Predictions of a model fitted to DFT for possibly hypothetical materials.

Calculations on La5Y3Ga6P2Pt4 (Amm2, No. 38) with ML-r2SCAN yield a bulk over shear modulus of 2.3.